Predictions of a model fitted to DFT for materials that may not exist

## RuCu3O6 (12-32) in R-3
ML-RPBE results
H adsorption energy (RPBE): -1.54 eV

## In2Au3NiZr2 (1 1 2) in P-4m2
ML-r2SCAN meta-GGA results
energy of adsorption of OH (r²SCAN meta-GGA): -1.60 eV

## SnAl2Mn (1 0 1) in P1
ML-BEEF-vdW, on RPBE's structures results
BEEF-vdW adsorption energy of CO: -1.03 eV

## MgCu2-type Pt2Ba (1 0 0)
ML-RPBE results
H adsorption energy (RPBE): -0.75 eV

## InSbO4 (0 1 0) in Cmmm
ML-RPBE results
H adsorption energy (RPBE): -0.09 eV

## PdCu3 (2 1 1) in Pm-3n
an ML model of the study of adsorption in HSE06 (starting from r2SCAN's structures) results
HSE06 adsorption energy of CO: -1.33 eV

## V3Cr2B6 (0 0 1) in Amm2
ML-r2SCAN meta-GGA results
meta-GGA (r2SCAN) adsorption energy for *F: -1.77 eV

## Er2RhGa4Ge2 in I4/mmm, (116) surface
ML-r2SCAN meta-GGA results
energy of adsorption of OH (r²SCAN meta-GGA): -1.59 eV

## RhSbAs (0 1 0) in P2_1/c
ML-RPBE results
H adsorption energy (RPBE): -0.07 eV

## Tm3MgIr4 in R-3m, (10-11) surface
ML-RPBE results
CH3 adsorption energy using the revised PBE functional of Hammer, Hansen and Nørskov: 0.34 eV

## MnScAlO4 in Pnma, (302) surface
an ML model of the study of adsorption in HSE06 (starting from r2SCAN's structures) results
energy of hydrogen adsorption with the Heyd–Scuseria–Ernzerhof (HSE06) functional: 0.11 eV

## VCr2SrMgLiO8 (0 0 1) in P-1
ML-RPBE results
CO adsorption energy using the revised PBE functional of Hammer, Hansen and Nørskov: -0.71 eV